Predictions of a model fitted to DFT (not calculations)

Calculations on Sc₂SiNi₉ (space group P4/mmm, #123) with ML-DFT (r2SCAN) yield a volume dependence of the magnetic moment, ∂ln m/∂ln V of 1.43.
Calculations on CdAgGeTe4 (space group C2/m) with ML-r2SCAN+rVV10 yield a stiffness matrix element C12 of 26 GPa.